Surrogate-model predictions

| formula | method | separation work [J m⁻²] |
|---|---|---|
| Fm-3m Pd(111) on Pnma SrRuO3(100) | estimated r2SCAN+rVV10 | 2.35 |